# Surrogate-model predictions for known or invented materials

SrBi2O4 (space group No. 15), native O interstitial, optimal growth conditions for forming the defect; ML-r2SCAN with HSE06 band edges (remark: further charges may be stable); defect formation energy at the valence band maximum (q = 0): 1.3 eV
HgGa4As4Se (space group R3m), Li on Hg's site, in the growth that favours it most; ML-r2SCAN+rVV10 with HSE06 band edges (remark: further charges may be stable); defect formation energy at the valence band maximum (q = 0): 0.9 eV